Compound	Theory	Remark	Work per unit area to separate the interface into two free surfaces [J m⁻²]
Im-3m V (111)/P6$_{3}$/mmc Ru (10-11)	ML-r2SCAN+rVV10	this method failed a lab check	5.98
P6$_{3}$/mmc MoS$_{2}$ (0001)/Pnma GeSe (001)	ML-r2SCAN+rVV10	this method failed a lab check	0.29
Pnma PtSi (101)/C2/m In$_{2}$Ge$_{2}$O$_{7}$ (010), coincidence cell 2	ML-r2SCAN+rVV10	this method failed a lab check	1.75
F-43m BeSe(110) on Pnma SrGd2O4(001), fit 2	ML-r2SCAN+rVV10	this method failed a lab check	1.11
P6/mmm CoSn (10-10)/P6$_{3}$/mmc MnBi (10-11)	ML-r2SCAN+rVV10	this method failed a lab check	2.26
Fm-3m Au(111) on C2/m Ni3Sn4(100)	ML-r2SCAN+rVV10	this method failed a lab check	2.41
P4$_{2}$/mnm SnO$_{2}$ (110)/Pnma LaScO$_{3}$ (100)	ML-r2SCAN+rVV10	this method failed a lab check	2.23
P-3m1 Ta$_{2}$C (0001)/Pm-3m SmRh (111)	ML-r2SCAN+rVV10	this method failed a lab check	3.98